Surrogate-model predictions

Task: estimate the estimated r2SCAN+rVV10 result for fluorite-type praseodymium dihydride (110) on orthorhombic iridium monosilicide (010).
Answer: work of separation per unit area 2.33 J m⁻²

Q: What does estimated r2SCAN+rVV10 give for cubic barium oxide (100) on orthorhombic AlInN2(100) [wurtzite (11-20)]?
A: The work of separation per unit area is 2.13 J m⁻².

Task: estimate the estimated r2SCAN+rVV10 result for C15 ZrW2(111) on cubic cadmium telluride (111)A (remark: this method failed a lab check: work of separation).
Answer: work of separation per unit area 2.25 J m⁻²

Task: estimate the estimated r2SCAN+rVV10 result for Cmcm Zr3AlN(021) on Pm-3m CoGa(110).
Answer: work of separation per unit area 3.62 J m⁻²